Estimated by a model fitted to DFT

When In in place of one Al atom next to an extra, interstitial C atom in α-Al2O3 is calculated with ML-predicted HSE06 (remark: shallow levels aren't counted), the +4/+2 level relative to the VBM is 2.02 eV. When the Ga_Y-V_O pair in bixbyite Y2O3 is calculated with ML-predicted HSE06 (remark: shallow levels aren't counted), the -1/-2 thermodynamic level (from VBM) is 5.1 eV. When the Mo_Hf-Zr_Hf complex in o-HfO2 [Pca21] is calculated with ML-predicted HSE06, the complex binding energy for total charge +2 is 0 eV. We ran ML-HSE06 on Si at an In site beside substitutional P on the O sublattice in bixbyite In2O3 (remark: shallow levels aren't counted) and found that its position of the +4/+2 level above the VBM is 1.61 eV. We ran surrogate HSE06 on a K atom occupying a Si site next to interstitial F in α-quartz SiO2 (remark: shallow levels aren't counted) and found that its (0/-1) level measured from the valence band maximum is 2.58 eV. We ran surrogate r2SCAN on Fe_Zr bound to a nearest-neighbour Zr vacancy, q = -3 in ZrO2 [P42/nmc] (tetragonal) and found that its migration barrier is 3.02 eV. When substitutional La on the Hf sublattice beside an As_O substitution in hafnon, HfSiO4 is calculated with ML-predicted HSE06 (remark: shallow levels aren't counted), the thermodynamic charge transition level (+4/+2) from the valence band is 1.46 eV. When tin at a carbon site beside germanium substituting for carbon in 4H-SiC is calculated with ML-HSE06, the energy lowering upon pairing, Ge_C(0) + Sn_C(+1) → Ge_C–Sn_C(+1) is -0.02 eV. When substitutional Si on the Hf site paired with substitutional Cu on the Hf site at nearest-neighbour distance in Hf0.5Zr0.5O2 in hafnia's polar orthorhombic form, with Hf and Zr in alternate (001) planes is calculated with estimated HSE06, the energy gain upon Cu_Hf(+1) + Si_Hf(+1) → Cu_Hf–Si_Hf(+2) is 0.66 eV. We ran estimated HSE06 on one In atom in place of a host Ge atom as a nearest neighbour of Sr substituting for Ge in Ge-I and found that its binding energy with pair and constituents neutral is 0.93 eV. We ran ML-predicted r2SCAN on P interstitial with charge +1 in Ga2O3 (β-phase) and found that its kinetic barrier to long-range diffusion is 0.81 eV. We ran surrogate HSE06 on substitutional Re on the Ti sublattice beside Ga replacing an O atom in anatase (TiO2) (remark: shallow levels aren't counted) and found that its +8/+6 level, VBM-referenced is 1.88 eV.